Estimates, from a fitted model

compound | ML-estimated energy gap [eV]
Sn₀.₈₆La₀.₁₄O₂: 3.95
CdGaHg4BiTe8: 0.64
CoTl₃Se₂O₈: 3.06
CsIn0.9Ga0.1S2: 3.32
BaK1.9Cr2Se8Tl0.1: 1.22
Ag₂S₃Zn₂: 2.09
BaTiN₂O₆: 3.35
Ir₂Bi₂S₇ (Fd3̄m, #227): 0.66
RuSi0.6Ge0.4: 0.23
Zn₂NaBCl₂O₃ (R32, #155): 6.22
Lu₀.₆₃Tm₀.₃₇VO₄: 3.64
Sn3Ge2O5F4: 3.74
Sr₀.₁Ca₀.₉Be₂As₂ (P3̄m1, #164): 1.34
CoGaS (Pbca): 0.85
Mg₃P₁.₉₅Zn₀.₀₅: 1.89
BaCd₀.₀₃SiHg₀.₉₇Se₄ (Pnn2, #34): 2.68
BaY₁.₉Er₀.₁Te₄: 1.44
Ga₀.₈Co₀.₂N: 2.50
EuCdGe₀.₉₄Sn₀.₀₆Se₄: 2.20
CrNdN₃: 1.04
Ta0.96Nb0.04CoO4 (P42/mnm): 2.24
MgRb₂O₂: 4.08
Sr₀.₉₆Ba₀.₀₄CdGeS₄: 3.17
Na2.97BiPt0.03: 0.18
KH5Si6O6Br0.02Cl1.98: 5.89
Na₂Sb₈Se₃: 0.99
LiLaO₂: 5.34
SmAs₀.₀₄P₀.₉₆S₄: 2.98
Cu₃PS₂.₁Se₁.₉: 1.84
Ag₀.₉₈Tl₀.₀₂CdAsS₃: 2.13
Ga₀.₁₅Fe₀.₈₅AgCl₄: 2.18
ZnCaSeO: 3.46